Estimated by a model fitted to DFT

compound & theory & remark & work of separation [J/m²] \\
\hline
P6/mmm BaAg5(10-10) on Pm-3m ThRh3(100) & estimated r2SCAN+rVV10 & - & 2.68 \\
Ti(0001) on RhSi(100) & estimated r2SCAN+rVV10 & - & 4.34 \\
ZrN(100) on Si(111) & estimated r2SCAN+rVV10 & this method failed a lab check: work of separation & 2.25 \\
Ta3Al2C(110) on ScNi2(110) & estimated r2SCAN+rVV10 & - & 4.44 \\
fcc Co(111) on BeSe(100) & estimated r2SCAN+rVV10 & this method failed a lab check: work of separation & 1.41 \\
V3Ge(110) on tetragonal PbTiO3(100) & estimated r2SCAN+rVV10 & this method failed a lab check: work of separation & 3.28 \\
Os(0001) deposited on Ta3N5(110) & estimated r2SCAN+rVV10 & this method failed its lab check & 2.18 \\
Ir3Ge7(110) on Cu2HgSiTe4(110) & estimated r2SCAN+rVV10 & this method failed a lab check: work of separation & 1.3 \\
Ti5Si4(001) on Mg2NF(001) & estimated r2SCAN+rVV10 & this method failed a lab check: work of separation & 1.63 \\
Cu(110) on LaCuO2(01-12) & estimated r2SCAN+rVV10 & this method failed a lab check: work of separation & 1.29 \\
Pt(001) deposited on C49-structured TiSi2(111) & estimated r2SCAN+rVV10 & this method has passed no lab check, and failed one on pairs that react & 4.58 \\
Mo3Si(111) on rhombohedral InSe(0001) & estimated r2SCAN+rVV10 & this method failed a lab check: work of separation & 1.88 \\
TiSi2(111) (Fddd) on Ba3As2O8(01-12) & estimated r2SCAN+rVV10 & this method failed a lab check: work of separation & 0.83 \\
Ho(10-10) on Ni2Ge(100) & estimated r2SCAN+rVV10 & - & 3.34 \\
R-3m KNdTe2(0001) on R-3 ZnTiO3(0001) & estimated r2SCAN+rVV10 & - & 0.64 \\
P6/mmm HfB2(0001) on Imm2 Cu2GeTe3(121) & estimated r2SCAN+rVV10 & - & 2.94 \\
MoSi2(001) on TiN(100) & estimated r2SCAN+rVV10 & - & 1.62 \\
hexagonal CdSe(0001)A on ZnTe(111)A & estimated r2SCAN+rVV10 & - & 0.81 \\
P63/mmc Ti(0001) on P63mc ZnS(0001)A & estimated r2SCAN+rVV10 & this method failed a lab check: work of separation & 2.47 \\
TiAl(101) on MoO3(100) & estimated r2SCAN+rVV10 & this method failed a lab check: work of separation & 3.32 \\
CaCl2(110) on BaZrO3(110) & estimated r2SCAN+rVV10 & - & 1.1 \\
TiSe(10-10) on SiTe2(0001) & estimated r2SCAN+rVV10 & - & 0.76 \\
Ni3Si(110) on NiSi(001) & estimated r2SCAN+rVV10 & - & 5.43 \\
Nb5Ge3(211) on Cu(110) & estimated r2SCAN+rVV10 & - & 3.41 \\